ML estimates (not simulated directly).

We ran ML-r2SCAN on Cu12P4S13 (space group I-43m, No. 217) (remark: without LO-TO splitting) and found that its highest Γ-point phonon frequency is 515 cm^-1.

We ran ML-r2SCAN on PtCuNa2O4 (space group P2/m, No. 10) (remark: without LO-TO splitting) and found that its highest Γ-point phonon frequency is 592 cm^-1.

We ran ML-r2SCAN on Ga5CrAc (space group P4/mmm, No. 123) (remark: without LO-TO splitting) and found that its highest Γ-point phonon frequency is 230 cm^-1.

We ran ML-r2SCAN on Ti9O2N4 (space group C2/m, No. 12) (remark: without LO-TO splitting) and found that its highest Γ-point phonon frequency is 633 cm^-1.

We ran ML-r2SCAN on Ga3Ta (space group Pm-3m, No. 221) (remark: without LO-TO splitting) and found that its highest Γ-point phonon frequency is 207 cm^-1.

When CrZrO4H (space group Pmc21, No. 26) is calculated with ML-r2SCAN+U (remark: without LO-TO splitting), the highest Γ-point phonon frequency is 3303 cm^-1.

We ran ML-r2SCAN on Sn2Ca3O7 (space group Cmc21, No. 36) (remark: without LO-TO splitting) and found that its highest Γ-point phonon frequency is 719 cm^-1.

We ran ML-r2SCAN on AlGa2Zr2 (space group C2/m, No. 12) (remark: without LO-TO splitting) and found that its highest Γ-point phonon frequency is 364 cm^-1.

We ran ML-r2SCAN+rVV10 on Bi2Cd3VMg3Se10 (space group P2/c, No. 13) (remark: without LO-TO splitting) and found that its highest Γ-point phonon frequency is 261 cm^-1.

We ran ML-r2SCANh on CdRaO2 (space group P4/mmm, No. 123) (remark: without LO-TO splitting) and found that its highest Γ-point phonon frequency is 404 cm^-1.

When NaCs2BN2 (space group C2/m, No. 12) is calculated with ML-r2SCAN+rVV10 (remark: without LO-TO splitting), the highest Γ-point phonon frequency is 1771 cm^-1.

When InAuS2 (space group Pccm, No. 49) is calculated with ML-r2SCAN (remark: without LO-TO splitting), the highest Γ-point phonon frequency is 366 cm^-1.

We ran ML-r2SCAN on Sr6Si6Ni3Se7O14 (space group P1, No. 1) (remark: without LO-TO splitting) and found that its highest Γ-point phonon frequency is 1052 cm^-1.

When Sn2La2O7 (space group Fd-3m, No. 227) is calculated with ML-PBEsol (remark: without LO-TO splitting), the highest Γ-point phonon frequency is 676 cm^-1.

We ran ML-r2SCAN+rVV10 on Ag2S (space group P21212, No. 18) (remark: without LO-TO splitting) and found that its highest Γ-point phonon frequency is 295 cm^-1.

When WCoCa2O6 (space group R3, No. 146) is calculated with ML-r2SCAN (remark: without LO-TO splitting), the highest Γ-point phonon frequency is 821 cm^-1.